Estimates from a network trained on simulations for materials that may not exist (not simulated directly)

| Formula | Space group | Case | Functional | Remark | (0/-1) thermodynamic transition level above the valence band edge [eV] |
|---|---|---|---|---|---|
| tetragonal zinc gallium selenide (ZnGa$_{2}$Se$_{4}$) | I$\bar{4}$, #82 | substitutional nitrogen impurity at the selenium site | ML-r²SCAN with HSE06 band edges | further charges may be stable | 0.8 |
| sodalite-type Ca$_{4}$Al$_{6}$O$_{13}$ | - | substitutional lead impurity at the oxygen site | ML-r²SCAN with HSE06 band edges | further charges may be stable | 4.7 |
| tetragonal ordered Ga$_{0.5}$Al$_{0.5}$As | I$\bar{4}$2d, #122 | substitutional vanadium impurity at the gallium site | ML-r²SCAN with HSE06 band edges | further charges may be stable | 1.6 |
| tetragonal Cu$_{3}$PSe$_{4}$ | I$\bar{4}$2m, #121 | substitutional nitrogen impurity at the selenium site | ML-r²SCAN with HSE06 band edges | further charges may be stable | 0.0 |
| orthorhombic actinium titanium oxide (Ac$_{2}$TiO$_{5}$) | Pnma, #62 | antisite actinium on the titanium sublattice | ML-r²SCAN with HSE06 band edges | further charges may be stable | 1.2 |
| monoclinic sodium lithium bromide (NaLi$_{5}$Br$_{6}$) | C2/m, #12 | antisite bromine on the sodium sublattice | ML-hybrid DFT (HSE06) | further charges may be stable | 3.2 |
| GeSiS3 | P21/c | P on S's site | ML-r²SCAN+rVV10 with HSE06 band edges | further charges may be stable | 1.0 |
| orthorhombic NaSbS | Pnma, #62 | substitutional arsenic impurity at the sulfur site | ML-hybrid DFT (HSE06) | further charges may be stable | 0.5 |